Approximate values from a learned model (not calculations).

When IrLu₂O₉Sr₃ [P-3m1, No. 164] is calculated with ML-r²SCAN shifted to the HSE06 gap, the Δn(589 nm) is 0.204.
We ran ML-r²SCAN+rVV10 on FRuS [R3m, No. 160] (T = 300 K) and found that its median heat-carrier lifetime is 19.9 ps.
When Rb3Sc2AcTe6 [C2/m] is calculated with ML-r²SCAN + SOC, the hole-band spin splitting is 0.00 meV.
When FeMoZr₆ [I4/mmm, No. 139] is calculated with ML-r2SCAN, the Young's modulus of elasticity is 110 GPa.
When Mg₂NiY₂ [I4/mmm, No. 139] is calculated with ML-r²SCAN+rVV10, the net spin moment is 0.001 μB per atom.
We ran ML-r2SCAN on BeCu₂PbSSe₃ [Cm, No. 8] and found that its binding energy per atom relative to free atoms (SOC included) is 3.40 eV per atom.
We ran ML-r²SCAN+U+rVV10 shifted to the HSE06 gap on Br₈Fe₂LiTl [C2/m, No. 12] and found that its predicted absorption edge offset above E_g is 0.087 eV.
We ran ML-r²SCAN+U on InMnO₅Sr₂ [Fmmm, No. 69] and found that its predicted derivative of the band gap with respect to ln V is -1.62 eV.
We ran ML-r²SCAN + SOC on WSn6F16 [C2/c] and found that its VB spin-splitting coefficient α is 0.0000 eV Å.
We ran ML-r²SCAN+rVV10 on P4/mbm RbAlF4(100) on F-43m CdTe(110) and found that its interface dipole (ID) is -0.63 eV.
We ran ML-r2SCAN on Ag₄Rh₄Sr₃ [Immm, No. 71] and found that its resistivity × MFP along the best axis is 17.7 ×10⁻¹⁶ Ω m².
We ran ML-HSE06 + SOC on a Zn₀.₈₇₅Mg₀.₁₂₅S₀.₄₃₇₅Se₀.₃₁₂₅Te₀.₂₅/SiGe (Ge fraction 0.96875) heterostructure, pseudomorphic on GaAs(110) and found that its predicted band gap of the second layer is 0.70 eV.